Estimates for ideal, clean interfaces

cubic TiC (100)/SiC (100) [F-43m] interface by ML-estimated r2SCAN+rVV10 (remark: this method failed a lab check: work of separation) → ideal work of separation 3.88 J m⁻²
hexagonal Zn (0001)/orthorhombic SrY2O4 (100) interface by ML-estimated r2SCAN+rVV10 (remark: this method failed a lab check: work of separation) → ideal work of separation 0.82 J m⁻²
monoclinic CuAl (001)/orthorhombic NiB (010) interface by ML-estimated r2SCAN+rVV10 → ideal work of separation 3.65 J m⁻²
I4/m Ti5Te4(110) on P-3m1 Ta2C(01-11) by ML-estimated r2SCAN+rVV10 → ideal work of separation 1.81 J m⁻²
hexagonal NbSe2 (0001)/cubic Rh (100) interface by ML-estimated r2SCAN+rVV10 → ideal work of separation 2.19 J m⁻²
orthorhombic ZrSi (001)/orthorhombic Sr2SnS4 (010) interface by ML-estimated r2SCAN+rVV10 (remark: this method failed a lab check: work of separation) → ideal work of separation 0.99 J m⁻²
tetragonal W2B (101)/orthorhombic ScSi (010) interface by ML-estimated r2SCAN+rVV10 → ideal work of separation 3.83 J m⁻²
cubic ZrW2 (111)/tetragonal CoPt (101) interface by ML-estimated r2SCAN+rVV10 → ideal work of separation 5.28 J m⁻²